Estimates for ideal, clean interfaces

Formula	Method	Work of separation [J/m²]
Ir3Ge7 (100) with a Mo2B (001) overlayer	ML-estimated r²SCAN+rVV10	3.6